* amorphous In28Ni15Se57: ML-r²SCAN+rVV10 (remark: a learned potential made the glass) formation energy per atom (E_form) -0.5 eV per atom
* CuMg9O10 in C2/m, (113) surface: ML-r²SCAN+U+rVV10 ionisation energy 4.8 eV
* NbSe2/monolayer ZrS2 contact: ML-r²SCAN+rVV10 ideal work of separation (unrelaxed) 0.3 J m⁻²
* tetragonal Al1 B1 Cs2 Se4 in I-4, vacancy on the boron sublattice, under the most favorable growth conditions for the defect: ML-r²SCAN with HSE06 band edges (remark: further charges may be stable) E_form (EF at midgap) 0.7 eV